Predictions of a model fitted to DFT for real and hypothetical materials (not calculations).

With ML-r2SCAN meta-GGA, we obtain for La₃Au₂Zn in #65 a universal elastic anisotropy index of 0.172.

Calculations on WSnO4 in I41md with ML-r²SCAN+U yield a universal elastic anisotropy index of 2.9.

With ML-r2SCAN meta-GGA, we obtain for SrCo2Ge2 in I4/mmm a universal elastic anisotropy index of 0.73.

Calculations on Ga₃Ru₅Se₄ in #148 with ML-r2SCAN meta-GGA yield a universal elastic anisotropy index of 0.29.

With ML-r²SCAN+rVV10, we obtain for CsKAs₃ in #69 a universal elastic anisotropy index of 0.93.

Calculations on ZnCuSi₂ in #129 with ML-r2SCAN meta-GGA yield a universal elastic anisotropy index of 1.22.

Calculations on Hf₄Ga₁₇Ru₁₇ in #44 with ML-r2SCAN meta-GGA yield a universal elastic anisotropy index of 0.104.

Calculations on CoCrB₄ in #31 with ML-r2SCAN meta-GGA yield a universal elastic anisotropy index of 0.164.